Estimates, from a fitted model

# ML-estimated average atomic volume [Å³]; ML-estimated bulk modulus B [GPa]
Mn3AsPd is 15.04 90
BiPtBr5 (bismuth platinum bromide) is 31.8 14
KMoS2F3 (Imma) is 20.0 16
CuK2P2 (copper potassium phosphide) is 26.0 24
P3Co2H5C5N2O12 is 12.29 27
H2CIBr is 21.2 9
GdP3H6O12 is 10.76 44
K3Dy2Ag7Sn2S11 is 23.2 44
Mg8ZnAs2N4 is 14.54 90
RbFeC6Br3O3 is 22.5 12
BeCl5K3 is 26.9 17
Ca3SnS (calcium tin sulfide) is 27.8 48
SrMgO2 (strontium magnesium oxide) (P3121) is 14.14 100
Rb2Mg2C6S6Br6O3 (P63cm) is 27.2 10
TlInAs2Se6 is 26.6 25
SrY4Ge5O17 is 13.51 130
HgC5NO3I2Cl2 (C2/c) is 22.0 9
Ca10GeP6O26Cl2 is 13.13 90
LuH2La2O6 is 12.71 100
BiH36C6S6I6Cl3 is 15.25 10
SrFe2Bi2 intermetallic is 24.0 48
SrGaAsO4 is 15.86 56
cobalt trichloride is 21.5 23
Er2InCl7 (erbium indium chloride) (Pnma) is 27.6 24
Mn2C3 is 9.08 170
ZrMoP is 15.82 200
CrGeO4 is 9.53 210
Na3ScCl6 is 24.6 20
Zr4Fe7Sb6 (zirconium iron antimonide) is 17.53 110
CdGd2In2O7 (cadmium gadolinium indium oxide) is 14.00 160
Li2MgN12 (lithium magnesium nitride) is 12.08 24
Ti0.2Al1.8Ga intermetallic (Fddd) is 16.88 80